Machine-learning estimates, not calculations

crystal; method; remark; work of separation (WoS) [J/m^2]
cubic YNi2 (110) deposited on orthorhombic K2S3 (100); surrogate r2SCAN+rVV10; this method failed a lab check: work of separation; 2.84